Machine-learning estimates, not calculations

Within ML-estimated DFT-HSE06, Ag on Be's site next to Br on O's site in wurtzite BeO is found to have a binding energy (Ag<sub>Be</sub> (q = -1) + Br<sub>O</sub> (q = +1) -> (Ag<sub>Be</sub>–Br<sub>O</sub>) (q = 0), positive = bound) of 1.41 eV. Cd on B's site next to La on B's site in cubic BAs in F-43m was studied in estimated DFT-HSE06 (remark: shallow levels aren't counted), where its charge-state transition level (0/1-) referenced to the VBM equals 0.61 eV. Pt<sub>i</sub> diffusion in orthorhombic yttrium(III) fluoride (neutral) was studied in ML-DFT-r2SCAN, where its migration barrier equals 1.17 eV. Se<sub>C</sub>–F<sub>C</sub> in 4H-carborundum was studied in surrogate DFT-HSE06, where its binding energy (neutral pair from neutral constituents, positive = bound) equals 1.65 eV. Lu<sub>C</sub>–Ba<sub>C</sub> in carbon (C) in Fd-3m was studied in surrogate DFT-HSE06 (remark: shallow levels aren't counted), where its charge-state transition level (0/1-) referenced to the VBM equals 2.73 eV. Mo on Ge's site next to interstitial C in α-quartz GeO2 in P3121 was studied in ML-estimated DFT-HSE06, where its binding energy (Mo<sub>Ge</sub> (q = 0) + C<sub>i</sub> (q = +1) -> (Mo<sub>Ge</sub>–C<sub>i</sub>) (q = +1), positive = bound) equals 1.06 eV. Sn<sub>Ge</sub>–Be<sub>Ge</sub> in diamond-cubic germanium in Fd-3m was studied in estimated DFT-HSE06, where its binding energy (neutral pair from neutral constituents, positive = bound) equals 0.01 eV. Sc migration by the interstitial mechanism in WSe2 in P63/mmc (bulk 2H, charge +1) was studied in estimated DFT-r2SCAN, where its migration barrier equals 1.56 eV. Within surrogate DFT-HSE06, B on Si's site next to Sc on Si's site in diamond cubic Si in Fd-3m (remark: shallow levels aren't counted) is found to have a charge-state transition level (1-/2-) under the CBM of 0.31 eV. Te<sub>O</sub>–Be<sub>Zr</sub> in ordered Hf<sub>0.5</sub>Zr<sub>0.5</sub>O<sub>2</sub> in Pc (chemically ordered alloy) was studied in ML-DFT-HSE06, where its binding energy (Be<sub>Zr</sub> (q = -2) + Te<sub>O</sub> (q = +4) -> (Be<sub>Zr</sub>–Te<sub>O</sub>) (q = +2), positive = bound) equals 4.51 eV. Within surrogate DFT-HSE06, Se<sub>O</sub>–Ga<sub>Al</sub> in alpha-aluminum(III) oxide in R-3c (remark: shallow levels aren't counted) is found to have a charge-state transition level (4+/3+) referenced to the VBM of 0.15 eV. Within ML-DFT-HSE06, Ni migration by the vacancy mechanism in ZnS in F-43m (zinc-blende, on Zn's site, paired with a vacancy of Zn, charge -3) is found to have a migration barrier of 1.24 eV. As on O's site next to Hf on In's site in bixbyite In2O3 in Ia-3 was studied in ML-predicted DFT-HSE06, where its binding energy (Fermi level at the host's own trapped hole's level, positive = bound) equals -1.52 eV. Ti<sub>i</sub> diffusion in wurtzite aluminium nitride (+4 charge state) was studied in ML-predicted DFT-r2SCAN, where its migration barrier equals 2.06 eV. Within ML-DFT-HSE06, Cu<sub>i</sub>–O<sub>F</sub> in calcium difluoride (CaF<sub>2</sub>) in Fm-3m (remark: shallow levels aren't counted) is found to have a charge-state transition level (1+/0) referenced to the VBM of 3.99 eV. Ni<sub>i</sub>–F<sub>Ge</sub> in zinc-blende Si<sub>0.5</sub>Ge<sub>0.5</sub> in F-43m (chemically ordered alloy) was studied in ML-estimated DFT-HSE06 (remark: shallow levels aren't counted), where its charge-state transition level (1+/0) referenced to the VBM equals 0.57 eV. Within ML-predicted DFT-HSE06, Be on Si's site next to Sb on Si's site in α-quartz SiO2 in P3221 is found to have a binding energy (Be<sub>Si</sub> (q = 0) + Sb<sub>Si</sub> (q = +1) -> (Be<sub>Si</sub>–Sb<sub>Si</sub>) (q = +1), positive = bound) of 0.76 eV. Cu<sub>i</sub>–Cr<sub>i</sub> in monoclinic hafnium(IV) oxide in P2<sub>1</sub>/c was studied in ML-DFT-HSE06 (remark: shallow levels aren't counted), where its charge-state transition level (1-/2-) referenced to the VBM equals 5.18 eV. Sn<sub>Ga</sub>–Sb<sub>Ga</sub> in beta-gallium sesquioxide was studied in ML-predicted DFT-HSE06, where its binding energy (Sb<sub>Ga</sub> (q = 0) + Sn<sub>Ga</sub> (q = +1) -> (Sb<sub>Ga</sub>–Sn<sub>Ga</sub>) (q = +1), positive = bound) equals 0.02 eV. Ni on Al's site next to Zr on Al's site in rhombohedral LaAlO3 in R-3c was studied in surrogate DFT-HSE06 (remark: shallow levels aren't counted), where its charge-state transition level (1+/0) referenced to the VBM equals 1.47 eV. P<sub>Ga</sub>–Fe<sub>Ga</sub> in wurtzite gallium mononitride was studied in ML-estimated DFT-HSE06, where its binding energy (Fe<sub>Ga</sub> (q = 0) + P<sub>Ga</sub> (q = +2) -> (Fe<sub>Ga</sub>–P<sub>Ga</sub>) (q = +2), positive = bound) equals 0.06 eV. Within estimated DFT-r2SCAN, diffusion of the I<sub>Te</sub>-V<sub>Te</sub> complex in zinc-blende ZnTe (-1 charge state) is found to have a migration barrier of 2.18 eV. Within ML-DFT-HSE06, P<sub>Si</sub>–Be<sub>Si</sub> in zircon-type ZrSiO<sub>4</sub> is found to have a binding energy (Be<sub>Si</sub> (q = -2) + P<sub>Si</sub> (q = +1) -> (Be<sub>Si</sub>–P<sub>Si</sub>) (q = -1), positive = bound) of 0.69 eV. Co<sub>i</sub>–Ti<sub>Sc</sub> in cubic scandium sesquioxide was studied in ML-predicted DFT-HSE06, where its binding energy (Ti<sub>Sc</sub> (q = 0) + Co<sub>i</sub> (q = +1) -> (Ti<sub>Sc</sub>–Co<sub>i</sub>) (q = +1), positive = bound) equals 0.37 eV.